Estimates from a network trained on simulations for materials that may not exist

ML-r2SCAN run on LuScGa6 (P63/mmc) finished: bulk modulus = 82 GPa
ML-r2SCAN+rVV10 run on rhombohedral Mo2AuO5 (R-3m) finished: bulk modulus = 105 GPa
ML-r2SCAN run on trigonal Ti2Sn2Nb2N3 (P-3m1) finished: bulk modulus = 158 GPa
ML-r2SCAN+rVV10 run on Ca2La4PdRhAu2N2 (P-6) finished: bulk modulus = 78 GPa
ML-r2SCAN run on trigonal SrZn3In4As4Se4 (P3) finished: bulk modulus = 52 GPa
ML-r2SCAN run on triclinic La2SiTh4O13 (P1) finished: bulk modulus = 150 GPa
ML-PBEsol run on hexagonal Mg2Nb12InGe6As3 (P63/mmc) finished: bulk modulus = 154 GPa
ML-r2SCAN+rVV10 run on Ba3YSe4 (Cmmm) finished: bulk modulus = 49.7 GPa